Machine-learning estimates, not calculations

When a bcc V (100)/fcc Pt (111) stack is calculated with ML-r2SCAN+rVV10, the separation work is 5.63 J m⁻².
When a tetragonal Hf2Si (101)/tetragonal NdOBr (001) stack is calculated with ML-r2SCAN+rVV10 (remark: this method failed a lab check: work of separation), the separation work is 0.55 J m⁻².
We ran ML-r2SCAN+rVV10 on a tetragonal V8N (100)/tetragonal TiAl (001) stack and found that its separation work is 4.93 J m⁻².
When a C15 MgCu2 (100)/α-Pt2Si (101) stack is calculated with ML-r2SCAN+rVV10, the separation work is 2.84 J m⁻².
When an orthorhombic ZrGe2 (010)/cubic La2Hf2O7 (110) stack is calculated with ML-r2SCAN+rVV10 (remark: this method failed a lab check: work of separation), the separation work is 1.37 J m⁻².
We ran ML-r2SCAN+rVV10 on a hexagonal SrPd5 (0001)/hexagonal Be (10-11) stack and found that its separation work is 4.23 J m⁻².
When a hexagonal Pt2B (10-10)/trigonal Ti3O (0001) stack is calculated with ML-r2SCAN+rVV10, the separation work is 5.57 J m⁻².
When R-3m RbHoS2(0001) on Pnma SnSe(100) is calculated with ML-r2SCAN+rVV10, the separation work is 0.21 J m⁻².
We ran ML-r2SCAN+rVV10 on a cubic BeSe (111)A/cubic ZnS (111)A stack and found that its separation work is 1.13 J m⁻².
When a hexagonal WC (11-20)/bcc Na (110) stack is calculated with ML-r2SCAN+rVV10, the separation work is 1.56 J m⁻².
We ran ML-r2SCAN+rVV10 on a TaN (11-20) (P-6m2)/hexagonal CaP (10-10) stack (remark: this method failed a lab check: work of separation) and found that its separation work is 2.34 J m⁻².
When a tetragonal MoO2 (001)/cubic RuAl (100) stack is calculated with ML-r2SCAN+rVV10, the separation work is 3.41 J m⁻².
We ran ML-r2SCAN+rVV10 on an α-Mg3Sb2 (0001)/trigonal PtS2 (0001) stack and found that its separation work is 0.58 J m⁻².
We ran ML-r2SCAN+rVV10 on a β′-NbRu (110)/bcc V (110) stack and found that its separation work is 5.53 J m⁻².
When a tetragonal PaAs2 (001)/tetragonal AgLaOS (102) stack is calculated with ML-r2SCAN+rVV10 (remark: this method failed a lab check: work of separation), the separation work is 1.66 J m⁻².
We ran ML-r2SCAN+rVV10 on a trigonal ZrTe2 (0001)/orthorhombic Ir2Si (001) stack and found that its separation work is 0.99 J m⁻².
When a hexagonal Ru2B3 (10-12)/hexagonal Si3N4 (11-20) stack is calculated with ML-r2SCAN+rVV10 (remark: this method failed a lab check: work of separation), the separation work is 3.72 J m⁻².
When P63/mcm Hf5Ge3(10-10) on Fd-3m PrPt2(110) is calculated with ML-r2SCAN+rVV10, the separation work is 4.25 J m⁻².
When an orthorhombic Ir2Si (010)/tetragonal ZrO2 (001) stack is calculated with ML-r2SCAN+rVV10 (remark: this method failed a lab check: work of separation), the separation work is 1.39 J m⁻².
We ran ML-r2SCAN+rVV10 on Mg(0001) on ZrSi(111) (FeB structure) (remark: this method has passed no lab check, and failed one on pairs that react) and found that its ideal work of separation (W_sep) is 1.82 J m⁻².
When a fcc Co (110)/trigonal B2O3 (01-11) stack is calculated with ML-r2SCAN+rVV10 (remark: this method failed a lab check: work of separation), the separation work is 0.53 J m⁻².
When a hexagonal TaB2 (0001)/MAX-phase Ti2AlN (0001) stack is calculated with ML-r2SCAN+rVV10, the separation work is 7.53 J m⁻².
We ran ML-r2SCAN+rVV10 on a cubic HfN (100)/fcc Au (100) stack and found that its separation work is 2.49 J m⁻².
When P6422 TaSi2(10-10) on Fm-3m PtSn2(110) is calculated with ML-r2SCAN+rVV10, the separation work is 2.35 J m⁻².
When an antiperovskite K3OI (110)/fergusonite NdNbO4 (22-1) stack is calculated with ML-r2SCAN+rVV10, the separation work is 0.34 J m⁻².
When a hexagonal Ti2GaC (0001)/tetragonal WO3 (001) stack is calculated with ML-r2SCAN+rVV10 (remark: this method failed a lab check: work of separation), the separation work is 3.3 J m⁻².
When a CsCl-type YbPd (110)/trigonal CaMg2Bi2 (0001) stack is calculated with ML-r2SCAN+rVV10 (remark: this method failed a lab check: work of separation), the separation work is 1.38 J m⁻².
When a L12 NbRh3 (111)/trigonal SiO2 (10-10) stack is calculated with ML-r2SCAN+rVV10 (remark: this method failed a lab check: work of separation), the separation work is 3.12 J m⁻².
We ran ML-r2SCAN+rVV10 on an α-Ti3SiC2 (10-12)/trigonal IrGe4 (10-11) stack and found that its separation work is 2.23 J m⁻².
When a C15 MgCu2 (100)/trigonal La2O2Se (0001) stack is calculated with ML-r2SCAN+rVV10 (remark: this method failed a lab check: work of separation), the separation work is 1.14 J m⁻².
We ran ML-r2SCAN+rVV10 on the Ta2C (0001)–AgMg (110) interface (remark: this method has passed no lab check, and failed one on pairs that react) and found that its ideal work of separation (W_sep) is 3.26 J m⁻².
We ran ML-r2SCAN+rVV10 on a cubic MgS (100)/P-AuBr (001) stack and found that its separation work is 0.2 J m⁻².